compound  space group  method  predicted band gap [eV]
TiZr3Cu4  P4mm  ML-r2SCAN meta-GGA  0.00